Machine-learning estimates, not calculations

We ran ML-estimated HSE06 on Al occupying one Ge site in the first coordination shell of Na on the Ge sublattice in α-Ge and found that its association energy for Al_Ge(-1) + Na_Ge(-1) → Al_Ge–Na_Ge(-2) is 0.32 eV.
We ran estimated HSE06 on a complex of Mg substituting for Hf and the Li_Hf substitutional defect at nearest-neighbour separation in ferroelectric orthorhombic HfO2 and found that its energy lowering upon pairing, Li_Hf(0) + Mg_Hf(0) → Li_Hf–Mg_Hf(0) is 1.54 eV.
We ran ML-predicted HSE06 on the Cl_O-Mo_Al pair in sapphire (Al2O3) and found that its pair binding energy (Cl_O(+1) + Mo_Al(-1) → Cl_O–Mo_Al(0)) is 1.14 eV.
When a nearest-neighbor pair of a Fe atom at an interstitial site and a Mo_Y substitution in cubic Y2O3 is calculated with ML-HSE06, the reaction energy gain for Mo_Y(-1) + Fe_i(0) → Mo_Y–Fe_i(-1) is 0.94 eV.
When interstitial Cu next to interstitial Fe in zircon, ZrSiO4 is calculated with surrogate HSE06, the stabilization energy of the pair in Cu_i(+1) + Fe_i(+2) → Cu_i–Fe_i(+3) is -0.29 eV.
We ran surrogate HSE06 on a complex of Hf in place of one Zn atom and a Mn_i interstitial in wurtzite ZnO and found that its binding energy (positive if they attract) (Hf_Zn(+2) + Mn_i(+2) → Hf_Zn–Mn_i(+4)) is -1.65 eV.
We ran ML-estimated HSE06 on a Ru_C substitution beside Mg replacing a C atom in 4H-SiC and found that its binding energy for all-neutral constituents is 3.02 eV.
We ran ML-HSE06 on Al occupying one Si site and the O interstitial side by side in beta-Si3N4 (P63/m) and found that its energy lowering upon pairing, Al_Si(0) + O_i(+1) → Al_Si–O_i(+1) is 0.81 eV.
When niobium at a zirconium site next to interstitial nitrogen in monoclinic ZrO2 is calculated with ML-estimated HSE06, the association energy for Nb_Zr(0) + N_i(-2) → Nb_Zr–N_i(-2) is 0.35 eV.
When a complex of interstitial F and a F_i interstitial in β-Ga2O3 is calculated with surrogate HSE06, the binding energy of the complex formed via F_i(-1) + F_i(0) → F_i–F_i(-1) is 0.49 eV.
We ran ML-predicted HSE06 on arsenic at a carbon site paired with an extra, interstitial iron atom in diamond and found that its complex binding energy for total charge +2 is -1.1 eV.
When a single Cu interstitial paired with one N atom in an interstitial position at nearest-neighbour distance in bixbyite Sc2O3 is calculated with ML-estimated HSE06, the neutral-state association energy is 3.4 eV.
We ran ML-HSE06 on a nearest-neighbor pair of a strontium atom occupying a silicon site and a sulfur atom occupying an oxygen site in alpha-quartz SiO2 and found that its binding energy for E_F pinned at the conduction band's bottom is 0.79 eV.
When a complex of Cl occupying one O site and one La atom in place of a host Hf atom at nearest-neighbour separation in zircon-type HfSiO4 is calculated with ML-HSE06, the binding energy (positive if they attract) (Cl_O(+1) + La_Hf(+1) → Cl_O–La_Hf(+2)) is 0.37 eV.
We ran ML-estimated HSE06 on the 1NN complex of substitutional Be on the W site with B on the W sublattice in bulk 2H-WS2 and found that its defect-pair binding energy for B_W(-1) + Be_W(-2) → B_W–Be_W(-3) is -0.5 eV.
When O occupying one As site and the N_i defect on neighbouring sites in zinc-blende GaAs is calculated with estimated HSE06, the binding energy (positive if they attract) (O_As(+1) + N_i(-1) → O_As–N_i(0)) is 1.74 eV.